{"formula": "orthorhombic FeH19C18N9O7", "sg": "#62", "xc": "ML-r²SCAN+rVV10", "valence-band separation Ev1 − Ev2 within the VBM spin channel [eV]": 0.040}
{"formula": "tetragonal Sr2PdPt3Sb4", "sg": "#115", "xc": "ML-r²SCAN+rVV10", "bare intraband plasma frequency ħω_p [eV]": 4.12}
{"formula": "monoclinic KNa3Ta4O12", "sg": "#11", "xc": "ML-DD-r²SCANH with spin-orbit coupling", "difference between the lowest direct and fundamental band gaps (E_dir − Eg) in DD-r2SCANH [eV]": 0.027}
{"formula": "monoclinic LaVOS2", "sg": "#12", "xc": "ML-HSE06 hybrid DFT", "reflectivity below the band gap": 0.206}